Values estimated by a neural network for known or invented materials

[ML-r²SCAN] BiF3 (Pm-3m): strongest infrared line = 158 cm-1
[ML-r²SCAN] monoclinic YAgSeTe (#4): strongest infrared line = 154 cm-1
[ML-r²SCAN] hexagonal BiNb7O19 (#188): strongest infrared line = 313 cm-1
[ML-r2SCAN+U and HSE06] triclinic BeMn2(P2O7)2 (#2): strongest infrared line = 1021 cm-1
[ML-r2SCAN+rVV10 and r2SCAN] trigonal BiAt3 (#162): strongest infrared line = 64 cm-1
[ML-r2SCAN and HSE06] HfMg4HgO7 (Cmc21): strongest infrared line = 369 cm-1
[ML-r2SCAN+rVV10 and r2SCAN] orthorhombic LaIn3O6 (#63): strongest infrared line = 323 cm-1
[ML-r2SCAN+U and HSE06] monoclinic CuBiF5 (#15): strongest infrared line = 396 cm-1